ML estimates for real and hypothetical materials (not first-principles results):

When amorphous Si4Se80S16 is calculated with ML-r²SCAN+rVV10 (remark: a learned potential made the glass), the ΔE_form is 0.04 eV atom⁻¹.

We ran ML-r2SCAN meta-GGA on a dilute Si solute in In [I4/mmm] and found that its solution energy relative to the elemental solute is 1.24 eV.

When bilayer TiOBr is calculated with ML-r²SCAN+rVV10 (remark: this method failed a lab check), the W_sep is 0.232 J/m2.

When amorphous Sn72Zn18Nb10 oxide is calculated with ML-r²SCAN+rVV10 (remark: a learned potential made the glass), the mass per unit volume is 6.27 g/cc.

When cubic TiRu(100) on SiO2(001) (P41212) is calculated with ML-r²SCAN+rVV10 with HSE06 band edges (remark: this method failed a lab check), the φBn is 2.81 eV.

When Sc2GeO5 [Cmcm] is calculated with an ML model of a calculation of effective masses (r²SCAN on HSE06's structure, without spin-orbit coupling), the average hole effective mass is 1.96 mₑ.

When a neutral Se vacancy in La10Ge3Se7 [C2/m] (Se-rich) is calculated with ML-r²SCAN+rVV10, the E_form is 5.07 eV.

When W36C19 [C2/m] is calculated with ML-r2SCAN meta-GGA, the shear elastic modulus is 173 GPa.

When MgHfZn3 [P4/mmm] is calculated with ML-HSE06 hybrid DFT, the predicted band gap is 0.00 eV.

We ran ML-r2SCAN meta-GGA on a neutral O vacancy in C4H4N2O3 [P21/c] (O-rich) and found that its E_form is 1.97 eV.

We ran ML-r2SCAN meta-GGA on Pt8Zn2Sb [C2/m] and found that its shear elastic modulus is 51 GPa.

We ran ML-r2SCAN meta-GGA on MgCd3Te8 [F-43m] (at 300 K) and found that its lattice thermal conductivity without isotope scattering is 0.82 W/m-K.

We ran ML-r²SCAN+U+rVV10 on Tl2Sr2(SO4)3 [P213] and found that its bulk modulus B is 45.2 GPa.

When β-Al0.75Ga1.25O3/β-AlGaO3 on β-Al0.25Ga1.75O3(001) is calculated with an ML model of a dielectric-dependent hybrid + SOC (remark: this method failed a lab check), the Ec(second layer) - Ec(first layer) is 0.28 eV.

When Ge2SbTe4 [C2/m] is calculated with ML-r²SCAN+rVV10, the plasma energy ħω_p is 3.01 eV.

We ran ML-r²SCAN+rVV10 on double-layer VSc2Te2 (remark: this method failed a lab check) and found that its W_sep is 0.361 J/m2.

We ran ML-r²SCAN with HSE06's shift on non-crystalline La25Sb13Se62 (remark: a learned potential made the glass; this method failed a lab check) and found that its predicted optical gap E_opt from Tauc extrapolation is 1.89 eV.

When Cs2Ti(IO3)6 [R-3] is calculated with ML-HSE06 hybrid DFT, the predicted band gap is 4.09 eV.

We ran ML-r²SCAN+rVV10 with HSE06 band edges on R3m NiS(11-20) on F-43m GaAs(110) (remark: this method failed a lab check) and found that its φBn is 0.88 eV.

When the (010) surface of YMg2O2(AsO4) [Cmcm] is calculated with an ML model of the study of adsorption in HSE06 (starting from r²SCAN's structures), the ΔE_ads(OH) at the HSE06 level is 1.41 eV.

When C12H32Sc2O22 [P-1] is calculated with ML-r²SCAN+rVV10, the valence-band hole effective mass is 14.5 mₑ.

We ran ML-r2SCAN meta-GGA on non-crystalline B0.64Si0.36O1.061N0.413 (remark: a learned potential made the glass) and found that its static k value is 4.18.

When AgSeO3F [P21] is calculated with ML-r2SCAN meta-GGA, the bulk modulus B is 28.0 GPa.

We ran ML-PBEsol+U on ammonium beryllium phosphate [Pna21] (remark: without LO-TO splitting) and found that its highest-frequency Γ mode without LO–TO splitting is 3326 cm-1.

When the Si0.625Ge0.375/Al0.3125Ga0.6875As0.75Sb0.25 heterojunction (substrate: Zn0.4375Mg0.5625S(110)) is calculated with ML-HSE06 + SOC (remark: this method failed a lab check), the Ec(second layer) - Ec(first layer) is 0.19 eV.

We ran ML-r²SCAN+D3 on non-crystalline Ge34Al9Ga7Te35Se15 (remark: a learned potential made the glass) and found that its energy of formation per atom is -0.16 eV atom⁻¹.

When Li2Mg3Ga16Co3 [I4/mmm] is calculated with ML-r2SCAN meta-GGA, the enthalpy of formation is -0.15 eV atom⁻¹.

When Al15FeSn3B4 [P1] is calculated with ML-r2SCAN meta-GGA, the plasma energy ħω_p is 3.33 eV.

We ran ML-r²SCAN+U on a neutral O vacancy in MnNbP2O6 [P-1] (O-rich) and found that its E_form is 4.40 eV.

When NiGe(210) covered by Ir(001) is calculated with ML-r²SCAN+rVV10 (remark: this method failed a lab check), the ideal work of separation is 3.86 J/m2.

When the (111) surface of CaAl2Se4 [I422] (from the bulk band edges) is calculated with ML-HSE06 hybrid DFT, the ionization potential (IP) is 6.61 eV.

When MoSe15O48 [R-3] is calculated with ML-r²SCANh, the predicted band gap is 2.89 eV.